Values estimated by a neural network for real and hypothetical materials

ML-r2SCAN+rVV10 run on GeSTe in P222, at 300 K finished: lattice thermal conductivity along the c axis = 0.96 W m⁻¹ K⁻¹
ML-r2SCAN+U run on FeMgO4Zr in Imma, at 300 K finished: lattice thermal conductivity along the c axis = 10.2 W m⁻¹ K⁻¹
ML-r²SCAN run on Bi2CaO4 in Pbam, at 300 K finished: lattice thermal conductivity along the c axis = 4.5 W m⁻¹ K⁻¹
ML-r²SCAN run on O8Sn3Sr2 in C2/m, at 300 K finished: lattice thermal conductivity along the c axis = 11.4 W m⁻¹ K⁻¹